Estimated by a model fitted to DFT

According to ML-r2SCAN+rVV10, a Nb$_{5}$Si$_{3}$(100)/TaMoN(001) stack has a work of separation of 2.44 J/m².